Approximate values from a learned model for possibly hypothetical materials:

Task: estimate the ML-r2SCAN with HSE06 band edges result for YAg/6H-SiC(0001) (remark: this method failed a lab check).
Answer: E_F − E_v at the interface 1.8 eV

Q: What does ML-r2SCAN give for HfNbPd in P4/nmm?
A: The absorption cross section per particle volume (C_abs/V) for a small sphere immersed in water, 400 to 700 nm is 12 μm²/μm³.

Task: estimate the ML-GW (G0W0 from r2SCAN) result for Sr3MgGeO6 in No. 167.
Answer: estimated minimum direct band gap with spin-orbit coupling 6.3 eV

Q: What does ML-r2SCAN give for Zr10AgBiS4O4 in No. 25?
A: The 650 nm reflectance is 53 %.